# Neural-network predictions (not first-principles results)

When CoAsP [#4] is calculated with ML-r²SCAN shifted to the HSE06 gap, the Δn at 589 nm is 0.47.
We ran ML-r²SCAN shifted to the HSE06 gap on K3PdF6 [P21/c] and found that its Δn at 589 nm is 0.0113.
When K8Li4Pu3VCl24 [#12] is calculated with ML-r²SCAN+U+rVV10 shifted to the HSE06 gap, the Δn at 589 nm is 0.0224.
When Ag2Hg(HF2)F4 [#12] is calculated with ML-r²SCAN shifted to the HSE06 gap, the Δn at 589 nm is 1.16.
We ran ML-r²SCAN+U+rVV10 shifted to the HSE06 gap on V2O3F3 [#1] and found that its Δn at 589 nm is 0.35.
When barium gadolinium plutonium oxide (Ba2GdPuO6) [#225] is calculated with ML-r²SCAN+U shifted to the HSE06 gap, the Δn at 589 nm is 0.0100.
When CaB4Ti2O11 [C2/c] is calculated with ML-r²SCAN+U shifted to the HSE06 gap, the Δn at 589 nm is 0.109.
When C13H11ClO5 [#2] is calculated with ML-r²SCAN+rVV10 shifted to the HSE06 gap, the Δn at 589 nm is 0.54.